Machine-learning estimates for materials that may not exist (not simulated directly).

[ML-HSE06 + spin-orbit coupling] Al0.875Ga0.125As0.625P0.375–AlP0.375As0.625 heterointerface on a (001) In0.5Al0.5As substrate (remark: this method failed a lab check): conduction-band edge of the second layer above that of the first layer = 0.0 eV
[ML-HSE06 + spin-orbit coupling] Ge0.5625Si0.4375–Al0.875In0.125As heterointerface on a (001) Si0.75Ge0.25 substrate (remark: this method failed a lab check): conduction-band edge of the second layer above that of the first layer = 0.0 eV